* NiAs (space group P6_3/mmc): ML-DFT (PBEsol) resistivity ρ at 300 K 11.7 uOhm cm
* BiInGa2S6 (space group C2/c), (11-1) surface: ML-r2SCAN meta-GGA surface energy per unit area 0.27 J/m2
* glassy 64.2La2O3-24.5Ga2O3-11.3SiO2 (mol%): ML-r²SCAN+rVV10 (remark: a learned potential made the glass) formation energy per atom -3.29 eV atom⁻¹
* iridium(111) contact to ML tin monosulfide: ML-r²SCAN+rVV10 unrelaxed work of adhesion 1.86 J/m2